ML estimates for materials that may not exist

Within ML-r2SCAN+rVV10, amorphous La79Hf21 oxide (remark: a learned potential made the glass) is found to have a mean bond length ⟨d⟩ of 2.395 Å.
amorphous 41.4Al2O3-57.1ZrO2-1.4Nb2O5 (mol%) was studied in ML-r2SCAN+rVV10 (remark: a learned potential made the glass), where its mean bond length ⟨d⟩ equals 1.968 Å.
Within ML-r²SCAN, amorphous Fe37B40Hf23 (remark: a learned potential made the glass) is found to have a mean bond length ⟨d⟩ of 2.491 Å.
amorphous 63SiO2-29.5La2O3-7.5Ta2O5 (mol%) was studied in ML-r2SCAN+rVV10 (remark: a learned potential made the glass), where its mean bond length ⟨d⟩ equals 2.166 Å.
a-In22Te45Se33 was studied in ML-r2SCAN+rVV10 (remark: a learned potential made the glass), where its mean bond length ⟨d⟩ equals 2.751 Å.
Within ML-r2SCAN+rVV10, amorphous Ta56Zr40Ti4 oxide (remark: a learned potential made the glass) is found to have a mean bond length ⟨d⟩ of 2.038 Å.
Within ML-r2SCAN+rVV10, a-Al70H20N10 (2.137 g/cc) (remark: a learned potential made the glass) is found to have a mean bond length ⟨d⟩ of 2.240 Å.
a-P65Ni8B18Si9 was studied in ML-r²SCAN (remark: a learned potential made the glass), where its mean bond length ⟨d⟩ equals 2.253 Å.